Estimates for ideal, clean interfaces

At the estimated r2SCAN+rVV10 level, trigonal PdTe2(0001)/orthorhombic MoGe2(001) shows a work of separation of 1.8 J/m².